Approximate values from a learned model

Q: What does ML-r²SCAN+rVV10 give for AgMg (110) bonded to O-terminated PtCoO2 (0001) (delafossite type) (remark: this method failed a lab check)?
A: The work of separation is 3.27 J m-2.

Task: estimate the ML-r2SCAN result for a (100)-oriented Ni2Y3La2 surface (space group C2/m).
Answer: E_surf 0.89 J m-2

Q: What does ML-r²SCAN+rVV10 give for rhombohedral InSe (0001) covered by cubic VTc (111) (remark: this method failed a lab check)?
A: The work of separation is 1.87 J m-2.

Task: estimate the ML-r2SCAN result for Ba3Si2In3 (space group C2/m).
Answer: elastic shear modulus 20.3 GPa

Q: What does ML-HSE06 give for the (100) surface of MgSi4Ge10·4H2O (space group P-1) (from the bulk band edges)?
A: The ionization energy is 4.97 eV.

Q: What does ML-r²SCAN+rVV10 give for cubic SiC2N4 (100) covered by tetragonal HfSiO4 (110) (remark: this method failed a lab check)?
A: The work of separation is 1.24 J m-2.

Q: What does ML-HSE06 give for a (100)-oriented Rh2CaO4 surface (space group Pnma) (from the bulk band edges)?
A: The ionization energy is 3.79 eV.

Q: What does ML-r2SCAN give for Ga12CaSrO8N8 (space group C2) (temperature: 300)?
A: The r2SCAN-BTE orientationally averaged lattice thermal conductivity at room temperature in the isotopically pure limit is 9.5 W/m·K.

Q: What does ML-r2SCAN give for the (30-32) surface of Sc3PdPt2Ga3 (space group P-62m)?
A: The E_surf is 1.51 J m-2.

Task: estimate the ML-r2SCAN result for ZnNaKAs2O7 (space group P2_1/c) (remark: without LO-TO splitting).
Answer: highest-frequency Γ mode without LO–TO splitting 925 cm⁻¹

Q: What does ML-r2SCAN give for Ge2NbO6 (space group Pc) (absolute temperature 300 K)?
A: The phonon thermal conductivity of the isotopically pure crystal is 3.9 W/m·K.

Task: estimate the ML-r2SCAN result for NiGa4Al (space group I4/mcm).
Answer: predicted band gap Eg 0.00 eV